Estimated by a model fitted to DFT

surrogate HSE06 run on wurtzite GaN (P63mc), Y on Ga's site next to interstitial N finished: complex binding energy for (Y_Ga–N_i)^3+ from Y_Ga^0 + N_i^3+ (positive means attraction) = 0.23 eV
ML-HSE06 run on ZB indium phosphide, (As_In + Ga_In) complex finished: complex binding energy for (As_In–Ga_In)^+ from As_In^+ + Ga_In^0 (positive means attraction) = 0.03 eV